Rough figures, taken from calculations and perturbed at random

Q: What does approximate r²SCAN give for V_Al-mediated Ge_Al diffusion in corundum aluminum(III) oxide (-2 charge state)?
A: The migration barrier (within the (0 0 1) plane) is 2.1 eV.

Q: What does approximate r²SCAN give for Na migration by the interstitial mechanism in GeO2 (space group P3121) (α-quartz, charge +1) (remark: 1 of the search's elastic bands or relaxations gave no result, which could hide a lower path)?
A: The migration barrier (along [0 0 1]) is 0.15 eV.